{"compound": "F8Fr2Sb", "space_group": "C2/m", "system": "(40-1) slab, from the bulk band edges", "method": "ML-HSE06", "ionization potential [eV]": 9.8}